1. ScIn3/AlGaN2(0001): ML-r²SCAN with HSE06 band edges (remark: this method failed a lab check) electron barrier 1.74 eV